Wherever a method is named below, the value is a machine-learned estimate of what it would give, not a calculation or measurement. Some random noise has been added.

With exchange and correlation described by ML-predicted r²SCAN, the relaxed work of separation (cost per unit area of detaching the film, with the impurity on the more favourable face) for the interface between iridium (111) and calcium stannate (001) containing 5.6 H atoms per square nanometre (remark: not checked against measurements) is 1.0 J m-2.
Entry for the (Bᵢ + Ag_Hf) complex in monoclinic hafnium dioxide (P2₁/c, No. 14): ML-predicted HSE06 complex binding energy for neutral pair from neutral constituents (energy cost of separating the pair) = 6.2 eV.
Modelling the Mn-P pair (MnSn–PO) in rutile tin dioxide (P4_2/mnm) with ML-predicted HSE06, one finds that the binding energy of the complex (neutral pair from neutral constituents, isolated defects minus complex) is about 1.8 eV.
Question: For vanadium at an interstitial site at the SiGe (110) face beneath a layer of pentavanadium trisilicide (remark: an idealized interface), what is the dopant segregation energy (positive if the dopant prefers the semiconductor interior to every interface site) in ML-predicted r²SCAN? Answer: -3.3 eV.
For one Se atom in place of a host Ge atom placed at the zirconium digermanide (C49)-on-germanium (001) interface (remark: an idealized interface), the segregation energy (minimum dopant energy over interface sites minus its energy within the semiconductor) at the ML-predicted r²SCAN level of theory is about -3.3 eV.
If you need the relaxed separation work (lower of the values for leaving the impurity on the film or on the substrate) for an interface holding 8.9 N atoms per square nanometre between indium (101) and tungsten carbide-structured tantalum nitride (10-10) (remark: not checked against measurements), ML-predicted r²SCAN gives about 0.61 J m-2.
The ML-predicted r²SCAN functional places the interfacial dopant segregation energy for Te occupying one Si site at the interface that silicon (110) forms with Gd$_{3}$Si$_{5}$ (remark: an idealized interface) at -2.6 eV.
Our ML-predicted HSE06 estimate of the binding energy (drop in energy from two distant neutral defects to one neutral pair) for an adsorbed B atom directly beside Nb at a site normally held by Mo in monolayer molybdenum disulfide is 2.0 eV.
Note on an extra Co atom between lattice sites in the interfacial region of niobium trialuminide (D022)/silicon (001) (remark: an idealized interface): segregation energy with ML-predicted r²SCAN is -1.6 eV.
Turning to a defect pair of a tungsten-for-gallium substitution and the tungsten interstitial in CuAu-I ordered In0.5Ga0.5As (ordered alloy), the ML-predicted HSE06 binding energy (positive if they attract) (between neutral defects) amounts to 1.28 eV.
System: a film of ruthenium (0001) on iridium monosilicide (011) with a sheet density of 9.0e14 O atoms per cm² at the interface (remark: this method has passed no lab check, and failed one on pairs that react); functional: ML-predicted r²SCAN+rVV10; work of separation after relaxation: 1.5 J m-2.
